# Output of a DFT surrogate for possibly hypothetical materials

When ZnSn2As2 (space group P21) is calculated with ML-r2SCAN+rVV10, the cohesion energy is 3.08 eV/atom. We ran ML-r2SCAN+U on SnPdCu2O6 (space group Cccm) and found that its lowest energy among non-FM spin configurations, referenced to FM is -12 meV per magnetic atom. When orthorhombic Ni4Cu2Si7 (space group Pnma, no. 62) is calculated with ML-r2SCAN, the mean atomic volume is 12.6 Å^3/atom. We ran ML-r2SCAN on tetragonal CaPt2Si2 (space group I4/mmm, no. 139) and found that its ε′(633 nm) is -9.5. When a substitutional Zn impurity at the I site (Zn_{I}) in cubic IC (space group F-43m, no. 216) is calculated with ML-HSE06 (remark: further charges may be stable), the (−/0) defect level below the bottom of the conduction band is 1.12 eV. We ran ML-r2SCAN+SOC on rhombohedral CsTmCu2I6 (space group R-3, no. 148) (remark: 4f levels left out) and found that its r2SCAN gap with SOC is 2.34 eV. When hexagonal Sc12In3Cu2RuRh6 (space group P-6m2, no. 187) is calculated with ML-r2SCAN, the wavelength of the reflectance dip is 506 nm. We ran ML-r2SCAN+rVV10 on Hf2Ge(101) on top of Ba4Sb2O(001) and found that its shortest interatomic distance across the interface is 2.90 angstrom.